Rough figures, taken from calculations and perturbed at random

* m-HfO$_{2}$, calcium–tungsten defect pair (Ca$_{Hf}$–W$_{Hf}$): approximate HSE06 binding energy (positive if they attract) (Ca_Hf(-2) + W_Hf(+1) → Ca_Hf–W_Hf(-1)) 1.16 eV